Estimates for ideal, clean interfaces

At the ML-r²SCAN+rVV10 level, face-centered cubic Au(100)/tetragonal TaAs(103) shows an interface separation energy of 1.8 J m⁻².